Estimates for ideal, clean interfaces

We ran ML-estimated r2SCAN+rVV10 on I41md TaP(001) on Cmc21 MoP2(111) and found that its work per unit area to separate the interface into two free surfaces is 4.4 J m-2. When tetragonal zirconia-type ZrO₂ (101) with an Au (111) overlayer is calculated with ML-estimated r2SCAN+rVV10 (remark: this method failed a lab check: a work of adhesion's change between two substrates), the reversible work per unit area to separate the interface into two free surfaces is 0.7 J m-2. When orthorhombic Co₂Si (100) on 1T'-MoTe₂ (001) is calculated with ML-estimated r2SCAN+rVV10, the work per unit area to separate the interface into two free surfaces is 1.7 J m-2. When Fd-3m Si(110) on P-43m Cu3TaS4(110) is calculated with ML-estimated r2SCAN+rVV10, the work per unit area to separate the interface into two free surfaces is 1.1 J m-2. We ran ML-estimated r2SCAN+rVV10 on P42/mnm IrO2(101) on Pm-3m ScPt(110) and found that its work per unit area to separate the interface into two free surfaces is 4 J m-2. When R-3m Bi4Se3(0001) on P63/m Si3N4(10-10) is calculated with ML-estimated r2SCAN+rVV10 (remark: this method failed a lab check: work of separation), the work per unit area to separate the interface into two free surfaces is 1 J m-2. We ran ML-estimated r2SCAN+rVV10 on OsO₂ (110) with a Ta (110) overlayer (remark: this method has passed no lab check, and failed one on pairs that react) and found that its reversible work per unit area to separate the interface into two free surfaces is 4.6 J m-2. When tetragonal CuGaS₂ (110) on orthorhombic LiC (112) is calculated with ML-estimated r2SCAN+rVV10, the work per unit area to separate the interface into two free surfaces is 1 J m-2. When fcc Pb (110) on orthorhombic PtSi (011) is calculated with ML-estimated r2SCAN+rVV10, the work per unit area to separate the interface into two free surfaces is 1.4 J m-2. We ran ML-estimated r2SCAN+rVV10 on I4/mmm TaNi2(001) on Fd-3m TiW(100) [bcc (100)] and found that its work per unit area to separate the interface into two free surfaces is 5.4 J m-2. When η′-Cu₆Sn₅ (100) on cubic ZrO₂ (110) is calculated with ML-estimated r2SCAN+rVV10 (remark: this method failed a lab check: work of separation), the work per unit area to separate the interface into two free surfaces is 0.9 J m-2. When C49 ZrSi₂ (001) on fcc Th (100) is calculated with ML-estimated r2SCAN+rVV10, the work per unit area to separate the interface into two free surfaces is 2.7 J m-2. When orthorhombic Ag₃Sn (001) on tetragonal Ta₃B₂ (110) is calculated with ML-estimated r2SCAN+rVV10, the work per unit area to separate the interface into two free surfaces is 3 J m-2. We ran ML-estimated r2SCAN+rVV10 on hexagonal Ru (0001) on trigonal CaIr₂P₂ (101̄0) (remark: this method failed a lab check: work of separation) and found that its work per unit area to separate the interface into two free surfaces is 2.4 J m-2. When cubic Si (100) on orthorhombic BiInO₃ (100) is calculated with ML-estimated r2SCAN+rVV10, the work per unit area to separate the interface into two free surfaces is 1.9 J m-2. We ran ML-estimated r2SCAN+rVV10 on B2 YAg (110) on trigonal SrSb₂O₆ (112̄0) (remark: this method failed a lab check: work of separation) and found that its work per unit area to separate the interface into two free surfaces is 4 J m-2.